ML-DFT (r2SCAN) predicts that intermetallic LaGaSn2 (Amm2) has an estimated band gap of 0.00 eV.